Zn12ZrSi5O24 in P1, (100) surface, from the bulk band edges by ML-r²SCAN -> E_vac − E_VBM 7.3 eV
As7Rb3S25Ti3 in P6_3, neutral vacancy on the As sublattice, arsenic chemical potential at its upper limit by ML-r2SCAN+rVV10 -> energy of formation 1.4 eV